Calculated results with some random noise added

{"formula": "hexagonal La2O3", "case": "empty La lattice site paired with F occupying one O site at nearest-neighbour distance", "xc": "approximate HSE06", "remark": "F_O–v_La can rearrange into a lower defect; a level of F_O(0) may be missing", "binding energy (positive if they attract) (F_O(0) + v_La(-3) → F_O–v_La(-3)) [eV]": 0.63}